Estimates for ideal, clean interfaces

{"formula": "tetragonal Mn3Ga(001) on a monoclinic As2Te3(001) substrate", "xc": "estimated r2SCAN+rVV10", "remark": "this method failed a lab check: work of separation", "work of separation [J/m²]": 2.36}